Compound & Symmetry & System & Method & Remark & Result \\
\hline
AlN & P42/mnm & magnesium replacing aluminum & ML-r2SCAN with HSE06 band edges & further charges may be stable & transition level above valence band (0/-1) 1.09 eV \\
glassy (TiO2)0.675(La2O3)0.325 & - & - & ML-r2SCAN+rVV10 & a learned potential made the glass & formation energy -3.61 eV/atom \\
Im-3m Mo(111) deposited on P63/mmc BN(0001), lattice match 2 & - & - & ML-r2SCAN+rVV10 with HSE06 band edges & this method failed a lab check & electron barrier 1.74 eV \\
glassy Ga40Ge28Sb4Te28 (at.%) & - & - & ML-r2SCAN+rVV10 & a learned potential made the glass & Young's modulus 56 GPa \\
BeNa2S4Si & Pc & - & ML-r2SCAN+rVV10 & - & shear modulus 18.4 GPa \\
Ag3Al4Be16V & R3m & - & ML-r2SCAN meta-GGA & - & estimated band gap 0.00 eV \\
Mo2RhTi3 & P4/mmm & - & ML-r2SCAN meta-GGA & - & plasma frequency 5.28 eV \\
RbGa7 & R-3m & - & ML-r2SCAN meta-GGA & - & energy of formation -0.12 eV per atom \\
CoHf4Pd5Sn4 & P-42m & - & ML-r2SCAN meta-GGA & - & bulk modulus 143 GPa \\
BLiO3Sr & P21/c & (10-1)-oriented surface & ML-r2SCAN meta-GGA & - & ionization potential 4.89 eV \\
Al4Au3Hf2Sb & Imma & - & ML-r2SCAN meta-GGA & - & plasma frequency 3.14 eV \\
As2LiO4 & C2/c & - & ML-r2SCAN+U, with HSE06's ε∞ & - & static permittivity 7.8 \\
BeIr2Pt6Si3 & R3m & - & ML-r2SCAN meta-GGA & - & energy of formation -0.67 eV per atom \\
CsRbSe3Ti & C2/c & - & ML-r2SCAN+rVV10 & - & mean electron mass 1.70 electron masses \\
CuSnZr & P-62m & - & ML-r2SCAN meta-GGA & - & resistivity at 300 K 57 μΩ cm \\
AlBa3Bi7GeO18 & C2/c & - & ML-r2SCAN+U & without LO-TO splitting & top optical phonon 773 cm⁻¹ \\
AlCu6Ga & P-6m2 & Cu–Ga antisite pair, charge: 0 & ML-r2SCAN meta-GGA & - & energy to exchange two nearby atoms 0.24 eV \\
AlPtSr & P4/nmm & (112)-oriented surface & ML-r2SCAN meta-GGA & - & surface energy 0.75 J/m² \\
interface of β-(AlxGa1−x)2O3 (x = 0.625) with β-(InxGa1−x)2O3 (x = 0.125), (−201) orientation, at the in-plane lattice constant of β-Ga2O3 & - & - & an ML model of a dielectric-dependent hybrid + SOC & this method failed a lab check & electron barrier from the first layer into the second -1.08 eV \\
P63/mmc Zr3Ga(10-10) covered by I41/amd Sn(100) & - & - & ML-r2SCAN+rVV10 & this method failed a lab check & work of separation 2.70 J/m² \\
Y2Co2C3 & P-4m2 & - & ML-r2SCAN meta-GGA & - & shear modulus 67 GPa \\
Al2As2HI & R3m & - & ML-r2SCAN+rVV10 & - & estimated band gap 1.81 eV \\
glassy As43Sb4Te41Se12 (at.%) & - & - & an ML model of a learned potential & - & density 5.19 g/cm³ \\
CuMg4 & I4/m & - & ML-r2SCAN meta-GGA & - & plasma frequency 6.91 eV \\
monolayer SnS2 on TiS2 & - & - & ML-r2SCAN+rVV10 & - & unrelaxed work of separation 0.23 J/m² \\
AlMnP & Pmmm & - & ML-DFT (PBEsol) & - & resistivity at 300 K 38.1 μΩ cm \\
TaTiCo3Ni3 & P-1 & - & ML-r2SCAN meta-GGA & - & resistivity at 300 K 39.5 μΩ cm \\
Ag2CdSe4Sn & I-42m & cadmium antisite on the silver site & ML-r2SCAN+rVV10 with HSE06 band edges & further charges may be stable & transition level above valence band (+1/0) 0.66 eV \\
CaLa6Mo4O18Y & C2 & temp. 300 K & ML-r2SCAN+U & - & isotopically pure lattice thermal conductivity 4.1 W/(m K) \\
CoAl in contact with 3C-SiC(100) & - & - & ML-r2SCAN meta-GGA & - & interface energy 2.14 J/m² \\
BiCs3S2Se2 & Pmn21 & (100)-oriented surface, from the bulk band edges & ML-HSE06 hybrid DFT & - & ionization potential 4.60 eV \\
Pt & Fm-3m & dilute Hf solute & ML-r2SCAN meta-GGA & - & heat of solution from its element -4.50 eV \\